Ti6MnGa4In2 (I4/mmm), (110) surface | ML-RPBE | chlorine adsorption energy calculated with the RPBE functional: -1.9 eV
BaSrYTaO6 (Amm2) | ML-r2SCAN+rVV10 | G: 81 GPa
Hf3C2Te (P63/mmc) | ML-r2SCAN+rVV10 | bulk modulus K: 178 GPa
Sc6Au5 (R3) | ML-r²SCAN | predicted E_gap: 0.0 eV
junction between Hg0.125Cd0.875S0.25Se0.75 and ZnS1−xTex (x = 0.75), (001) orientation, at the in-plane lattice constant of GaAs | ML-HSE06 + spin-orbit coupling (remark: this method failed a lab check) | band offset CBM(ZnS0.25Te0.75) − CBM(Hg0.125Cd0.875S0.25Se0.75): 1.3 eV
RaCa2MgSiGeO8 (0001) (P-3) | ML-r²SCAN | surface energy γ: 0.9 J m⁻²
Ba3Nb2O8(0001) on La2O2Se(0001), fit 2 | ML-r2SCAN+rVV10 (remark: this method failed a lab check) | work of separation: 0.7 J m⁻²
amorphous Hf81Zn19 oxide | ML-r2SCAN+rVV10 (remark: a learned potential made the glass) | Young's modulus of elasticity: 142 GPa
Sc8ZrTi9B36 (R-3m), (0001) surface | ML-r²SCAN | surface energy γ: 3.6 J m⁻²
amorphous Si12Ge15Se73 | ML-r2SCAN+rVV10 (remark: a learned potential made the glass) | dens.: 3.8 g/cc
Sc7Pt (Pmm2) | ML-r²SCAN | G: 32 GPa
WSSe monolayer (Se side down)/Mo(111) interface | ML-r2SCAN+rVV10 | ideal work of separation (unrelaxed): 1.2 J m⁻²